# Output of a DFT surrogate for materials that may not exist (not calculations)

We ran ML-r2SCAN with HSE06's shift on non-crystalline Zr–Y–O (31.6 at.% Zr, 2 at.% Y and 66.3 at.% O) (remark: a learned potential made the glass; this method failed a lab check) and found that its refractive index at 633 nm is 2.19.